Values estimated by a neural network for possibly hypothetical materials (not first-principles results)

We ran ML-HSE06+D3 on Bi8Se3Te9 in P-1, no. 2 and found that its ΔE_f is -0.26 eV per atom.
We ran ML-r2SCAN+rVV10 on Pr7GaNb8O32 in C2, no. 5 and found that its ΔE_f is -3.35 eV per atom.
We ran ML-DFT-r2SCAN on AcZrO2N in Pc and found that its ΔE_f is -3.07 eV per atom.
We ran ML-r2SCAN+rVV10 on Ba4SbOTe in Cmcm, no. 63 and found that its ΔE_f is -1.84 eV per atom.